Properties predicted by machine learning for materials that may not exist (not calculations):

Cd2SeTe (001) covered by ZrMo2 by ML-r²SCAN → γ_int 0.26 J/m²